These calculated values have been blurred a little, so none is exact.

With exchange and correlation described by approximate r2SCAN+rVV10 with HSE06 band edges, the ΔEv (WTeS relative to HfSe2) for a vertical HfSe2/WTeS heterostructure of monolayers (remark: this method failed a lab check: barrier for holes) is -0.02 eV.
The table lists the approximate r2SCAN+rVV10 with HSE06 band edges Schottky barrier to the conduction band for cubic Au(111) on top of tetragonal AgGaSe2(103) (remark: this method failed a lab check: a barrier's change between two metals on one substrate) as about 1.10 eV.
This section concerns C migration by the vacancy mechanism in Ga2O3 (C2/m, β-phase, on O's site, paired with a vacancy of O, charge 0), whose migration barrier along [0 1 0] in approximate DFT-r2SCAN is 2.75 eV.
Modelling Si migration by the vacancy mechanism in Ru (P63/mmc, hcp, on Ru's site, paired with a vacancy of Ru) with approximate DFT-r2SCAN, one finds that the solute-vacancy binding energy (positive = attractive) is 0.3 eV.
The approximate DFT-HSE06 result for the partition energy in In0.25Ga0.75N relative to GaN of Zn substituting for Ga or In at the In0.25Ga0.75N/GaN(0001) interface (at a coverage of 2.85 × 10¹⁴ atoms cm⁻²) is about 0.02 eV.
At the approximate DFT-HSE06 level, the pairing energy (positive means attraction) for EF = Ev + Eg/2 for a H_i-V_Sr pair in antiferrodistortive strontium titanate (remark: sensitive to the host's soft mode; the perfect host can distort, which the reference lacks) is 0.8 eV.
Estimated pairing energy (positive means attraction) for C_Si^× + Cl_C^••• → (C_Si-Cl_C)^••• for a Cl_C-C_Si pair in 4H-silicon carbide (remark: C_Si–Cl_C can rearrange into a lower defect) (approximate DFT-r2SCAN): 1.5 eV.
The approximate DFT-r2SCAN shift in band alignment of GaAs with respect to germanium for Sn_Ge at the GaAs/Ge(110) heterointerface (at a coverage of 1.46 × 10¹⁴ atoms cm⁻²) is about 0.02 eV.
The approximate r2SCAN+rVV10 with HSE06 band edges value of the ΔEv (BAs relative to ZrSiO4) for cubic BAs(111)B/tetragonal ZrSiO4(100) is 4.81 eV.
For a system consisting of the junction between MgS1−xSex (x = 0.5) and ZnS1−xSex (x = 0.6875), coherently strained to (001)-oriented GaAs, the approximate HSE06 + SOC ΔEc (ZnS0.3125Se0.6875 relative to MgS0.5Se0.5) is about -0.2 eV.
For a system consisting of a-Ni0.50Si0.50/Si interface model 4 with Ga_Si in plane 3 (site 3, 4 Si in the first shell), the approximate r2SCAN (VASP, unrelaxed, k points: 4) electron Schottky barrier shift ΔφBn is about 0.19 eV.
Checked the approximate DFT-r2SCAN metastable charge-state transition level (0/+1) referenced to the VBM for Ge_Al in α-alumina (R-3c) and got 4.85 eV.
According to approximate DFT-r2SCAN, the work of adhesion Wad for rigid separation for crystalline HfN on amorphous HfO2 with 2 O/nm² between them (remark: a learned potential made the glass) equals about 5.3 J/m2.
Entry for a tetragonal ZnGeAs2(101)/hexagonal MoS2(0001) junction: approximate r2SCAN+rVV10 ideal work of separation = 0.0 J/m2.
For a system consisting of a Zn_In-Ge_In pair in bixbyite indium oxide (Ia-3), the approximate DFT-HSE06 pairing energy (positive means attraction) for Ge_In^• + Zn_In^× → (Ge_In-Zn_In)^• is about 0.3 eV.
